formula  method  remark  static dielectric constant
amorphous Ga55Ge45 oxide  ML-r2SCAN  a learned potential made the glass  9.5